Predictions of a model fitted to DFT for real and hypothetical materials

ML-DFT-r2SCAN gives Sr2PdAl3 (P63/mmc) a bulk modulus B of 57 GPa.

ML-DFT-r2SCAN predicts that ScFe2Rh3 (P4/mmm) has a bulk modulus B of 187 GPa.

ML-DFT-r2SCAN predicts that Si5Pt4Ga (P4/mmm) has a bulk modulus B of 164 GPa.

ML-DFT-r2SCAN gives Ba2LaCu12Au3 (F-43m) a bulk modulus B of 95 GPa.

ML-DFT-r2SCAN gives ordered ZnIn0.5Ga0.5 (P21/m) a bulk modulus B of 60 GPa.

ML-r2SCAN+rVV10 predicts that Sc12P6N (R-3) has a bulk modulus B of 91 GPa.

ML-DFT-r2SCAN gives Sc2RhLiGa4 (Amm2) a bulk modulus B of 96 GPa.

ML-DFT-r2SCAN predicts that Pu5Sn3Se (P63/mcm) has a bulk modulus B of 57 GPa.

ML-r2SCAN+rVV10 predicts that HfTeS (P3m1) has a bulk modulus B of 25 GPa.

ML-r2SCAN+rVV10 predicts that Y4BiGe2Te (P2/m) has a bulk modulus B of 66 GPa.

ML-DFT-r2SCAN predicts that MgWRhZn (F-43m) has a bulk modulus B of 168 GPa.

ML-DFT-r2SCAN predicts that Pd9ZrGe2 (Cm) has a bulk modulus B of 167 GPa.

ML-DFT-r2SCAN gives Y3Ga12Ni4Pd8 (R3m) a bulk modulus B of 131 GPa.

ML-DFT-r2SCAN gives PdPtZn4 (C2/m) a bulk modulus B of 149 GPa.

ML-DFT-r2SCAN gives Sr3WN4 (Amm2) a bulk modulus B of 69 GPa.

ML-DFT-r2SCAN gives ordered Cs1.5K0.5LiPO4 (P-4) a bulk modulus B of 41 GPa.

ML-DFT-r2SCAN gives Ta6HoW2 (C2/m) a bulk modulus B of 179 GPa.

ML-DFT-r2SCAN gives BaV6Cu7Te14 (Fd-3m) a bulk modulus B of 58 GPa.

ML-r2SCAN+rVV10 gives TaP4Ir5Pt3 (Pbca) a bulk modulus B of 259 GPa.

ML-r2SCAN+rVV10 gives BaAgP2 (Cmcm) a bulk modulus B of 62 GPa.

ML-DFT-r2SCAN gives Nb8N (P42/mnm) a bulk modulus B of 198 GPa.

ML-DFT-r2SCAN gives ordered Hf0.5Ti0.5CuGe2 (P4mm) a bulk modulus B of 129 GPa.

ML-DFT-r2SCAN predicts that CoNi12Al3 (P4/mmm) has a bulk modulus B of 207 GPa.

ML-DFT-r2SCAN predicts that Ag2Au8In (C2/m) has a bulk modulus B of 133 GPa.

ML-r2SCAN+rVV10 predicts that MgBr2·6H2O (C2/m) has a bulk modulus B of 19 GPa.

ML-DFT-r2SCAN predicts that ZrBe4In (F-43m) has a bulk modulus B of 115 GPa.

ML-DFT-r2SCAN gives Zr2MnRh (P4/mmm) a bulk modulus B of 116 GPa.

ML-DFT-r2SCAN predicts that Hf2SnN (P63/mmc) has a bulk modulus B of 161 GPa.

ML-DFT-r2SCAN predicts that Ti4MnSb2 (I4/mcm) has a bulk modulus B of 83 GPa.

ML-r2SCAN+rVV10 gives Pt3Sr4 (R-3m) a bulk modulus B of 47 GPa.

ML-DFT-r2SCAN predicts that neodymium ruthenate (Fd-3m) has a bulk modulus B of 199 GPa.

ML-r2SCAN+rVV10 gives Bi6PbS10 (R-3m) a bulk modulus B of 36 GPa.